Rough figures, taken from calculations and perturbed at random.

The approximate HSE functional places the energy for Ge-site substitution in the Si$_{0.5}$Ge$_{0.5}$ interior with respect to the main interfacial site for N replacing Ge or Si at the interface between Si$_{0.5}$Ge$_{0.5}$ and the Si(001) substrate (2D concentration of 1.69×10¹⁴ atoms per cm²) (remark: another sort of site lies lower; the alloy is an ordered stand-in) at 0.3 eV.
Here the GB segregation energy E$_{seg}$ per defect for the S-doped Cu Σ19(331) grain boundary (large-volume substitutional site, 2× cell) is given by approximate r2SCAN (VASP, on a learned potential's structure, cutoff ev: 450, mesh ang: 32) as -0.66 eV.
The approximate r²SCAN functional places the energy barrier for migration within the (1 1 1) plane for interstitial P ($\mathrm{P_{i}}$) diffusion in fluorite-type CaF$_{2}$ (q = -1) at about 0.17 eV.
With exchange and correlation described by approximate r2SCAN+rVV10 with HSE06 band edges, the conduction band lineup (Bi$_{2}$Te$_{2}$Se measured from HfNBr) for Bi2Te2Se on HfNBr is -0.7 eV.
The approximate r²SCAN prediction for the pairing energy ($\mathrm{Ge_{Si}}^{0}$ + $\mathrm{H_{i}}^{-1}$ -> ($\mathrm{Ge_{Si}}$-$\mathrm{H_{i}}$)$^{-1}$, energy cost of separating the pair) of a H–Ge defect pair ($\mathrm{H_{i}}$–$\mathrm{Ge_{Si}}$) in diamond cubic Si is -0.4 eV.
